Estimates, from a fitted model

ML-estimated c lattice parameter [Angstrom]
Na3Ca3InSb4 (P63mc) | 7.33
SmAu2Bi2 (P4/nmm) | 9.49
EuGe2N2O2 (R3c) | 8.85
NdAgBi2 (P4/nmm) | 9.61
ErTi2Tl4 (I4/mmm) | 5.26
Ba2NiRb2(SeO)2 (I4/mmm) | 19.59
GdNi3B2 (P6/mmm) | 4.811
Yb8FeSn3 (P63mc) | 7.53
VSnO3 (R-3) | 14.35
LiTaS2 (P63/mmc) | 12.19
ErMnC (P42/mmc) | 7.14
Ca2BrN (R-3m) | 22.83
As2EuO6 (P-31m) | 5.51
Zn11Si4N6 (P4/nbm) | 7.15
Ag3La9B8O27 (P-62m) | 6.48
Sm3InFeS7 (P63) | 6.16
NbOsB (P-62m) | 2.851
Fe2BV3O12 (P63/m) | 6.23
Sr5GaAu (P4/mmm) | 11.97
Al2HoSi2 (I4/mmm) | 7.84
CuAgF4 (I4/mcm) | 7.80
Na3Sn0.1H6.9Ru (P42/mnm) | 7.17
B2FeIr5Sn2 (P4/mbm) | 4.700
CuPdIn (P63/mmc) | 6.45
Ce2Eu3C7 (P-62m) | 7.03
ZrIn5Co (P4/mmm) | 7.17
Ce2P15I3 (P63/mcm) | 9.37
Ba2ZnGe2Se6O (P-421m) | 7.30
La9As5O5 (P4/n) | 7.91
tripod kagome Gd3Mg2Sb3O14 | 13.20
RbCdP (P4/nmm) | 7.93
Ca13H12Pt10O34F10 (R-3) | 8.56